Estimates for ideal, clean interfaces

- L12 ScRh3(111)/cubic SrF2(111) interface: estimated r²SCAN+rVV10 (remark: this method failed a lab check: work of separation) work of separation 0.7 J/m²
- orthorhombic Cu3Sn(001)/AlB2-type YbSi2(11-20) interface: estimated r²SCAN+rVV10 work of separation 1.4 J/m²
- I41md NbP(001) on I4/mmm XeF2(101): estimated r²SCAN+rVV10 (remark: this method failed a lab check: work of separation) work of separation 4.8 J/m²
- cubic YSe(100)/bcc Na(100) interface: estimated r²SCAN+rVV10 work of separation 0.5 J/m²
- tetragonal SrS2(001)/cubic PbS(100) interface: estimated r²SCAN+rVV10 work of separation 0.4 J/m²
- Fddd TiSi2(010) on F-43m VFeSb(110): estimated r²SCAN+rVV10 (remark: this method failed a lab check: work of separation) work of separation 3.1 J/m²
- tetragonal CuAu(110)/cubic InSb(110) interface: estimated r²SCAN+rVV10 (remark: this method failed a lab check: work of separation) work of separation 1.3 J/m²
- Fm-3m Co2FeAl(110) on R-3m Bi2Te3(0001): estimated r²SCAN+rVV10 (remark: this method failed a lab check: work of separation) work of separation 1.1 J/m²
- Pm-3m SrHg(111) on Fm-3m Li2O(111): estimated r²SCAN+rVV10 (remark: this method failed a lab check: work of separation) work of separation 0.5 J/m²
- wurtzite CuI(11-20)/rhombohedral BaTiF6(10-10) interface: estimated r²SCAN+rVV10 work of separation 0.2 J/m²
- monoclinic NbSb2(10-1)/fcc Pt(111) interface: estimated r²SCAN+rVV10 work of separation 2.5 J/m²
- orthorhombic Pd2B(110)/hexagonal Ti(10-11) interface: estimated r²SCAN+rVV10 work of separation 4 J/m²